# Estimates from a network trained on simulations for possibly hypothetical materials (not simulated directly)

formula; space group; system; method; result
Rb2Li2HfS4; C2/m; temperature: 300; ML-r2SCAN meta-GGA; mean lattice thermal conductivity with one isotope of each element at 300 K by the Boltzmann equation in r2SCAN 1.80 W/(m K)
Cd3TeSe2; Imm2; 300 K; ML-r²SCAN+rVV10; isotopically pure lattice thermal conductivity 3.7 W/(m K)
CsCuHgSnTe4; I-4; 300 K; ML-r²SCAN+rVV10; isotopically pure lattice thermal conductivity 0.64 W/(m K)
HgZn4Te4; R3m; temperature: 300; ML-r2SCAN meta-GGA; mean lattice thermal conductivity with one isotope of each element at 300 K by the Boltzmann equation in r2SCAN 2.96 W/(m K)
Rb6Al5GaP8; Pmmn; temperature: 300; ML-r²SCAN+rVV10; mean lattice thermal conductivity with one isotope of each element at 300 K by the Boltzmann equation in r2SCAN 1.97 W/(m K)
ScMnO3; Pnma; 300 K; ML-r²SCAN+U; isotopically pure lattice thermal conductivity 3.7 W/(m K)
ordered Al0.5Ga0.5F3; R-3; 300 K; ML-r²SCAN+U; isotopically pure lattice thermal conductivity 12.2 W/(m K)
Ba4NaTe3Mo2As5; P-3; -; ML-r2SCAN meta-GGA; mean lattice thermal conductivity with one isotope of each element at 300 K by the Boltzmann equation in r2SCAN 0.90 W/(m K)